Estimates, from a fitted model

# ML-estimated polycrystalline Young's modulus [gigapascals]; ML-estimated enthalpy of formation [eV/atom]; ML-estimated bulk modulus B [GPa]; ML-estimated mean atomic volume [Å³]; ML-estimated Debye temperature [K]
S2Fe17 | 187 -0.10 148 12.17 410
Pt3.53O0.47 | 185 -0.07 275 14.32 240
Fe0.8Ga0.2 | 173 -0.09 143 12.30 390
Ti1.96Ge0.04CS | 298 -1.34 189 12.57 750
Fe1.012Si1.48Al0.52 | 268 -0.36 164 12.53 640
Tb0.2Pr0.8 | 41.8 -0.07 31.7 33.7 150
Ti0.98In0.02 | 120 -0.04 104 17.66 400
Mo5SiCu2 (space group I4/mcm) | 282 -0.12 232 14.05 420
MnCo0.34Fe1.66Si (space group Fm-3m) | 303 -0.32 209 11.14 530
Mn2Ge | 136 -0.18 82 13.61 360
La3Ge6N11 | 196 -0.71 137 13.91 480
Fe1.8Mn0.2MoB4 | 396 -0.37 260 8.57 760
Ti0.44Ta0.48V0.08C0.9N0.1 (space group Fm-3m) | 479 -0.88 278 10.76 610
Ho2CdSi2 | 150 -0.71 89 21.0 340
NiNb2S4Se2 | 67 -0.89 54 19.13 260
ZrNb2O7 | 174 -3.10 132 13.24 470
LaV0.1Cr0.9Ge3 | 127 -0.53 85 19.13 260
Tl4Se3 | 25.1 -0.31 22.1 29.2 110
PrFe4Si12 | 269 -0.36 149 13.79 650
Al1.83Pt2.17 | 211 -1.00 196 14.73 320
Co26H16 | 248 0.00 202 7.41 550
Gd3AlN0.8507Cl0.0543O0.1 | 128 -1.01 79 22.6 290
CeSi2.1Sn0.9 (space group No. 221) | 116 -0.55 80 21.0 310
Fe21HoNi3 | 173 -0.02 140 12.54 400
Ho0.5Dy0.5 | 62 -0.07 41.1 31.1 180
Nd4Mn1.55Ag1.25Ge3.94Si0.06 | 112 -0.74 80 22.3 280
Ti2.96V0.04Al1.1C1.8 | 288 -0.81 159 13.01 730
YGe2 | 86 -0.66 76 20.6 280
CeZr2O6 | 206 -3.73 160 12.50 490
Ba0.92Ni4Sb9.65Ge2.35 | 107 -0.31 79 22.6 260
MoC | 546 -0.19 351 10.25 760
K2Ca3Nb2N6 | 93 -1.06 70 17.44 380